Rough figures, taken from calculations and perturbed at random

| crystal | case | functional | remark | +1/-1 thermodynamic level (from VBM) [eV] |
|---|---|---|---|---|
| polar orthorhombic HfO2 | H atom at an interstitial site beside a Sr atom occupying a Hf site | approximate HSE06 | the host may rearrange around Sr_Hf–H_i(+1) | 0.9 |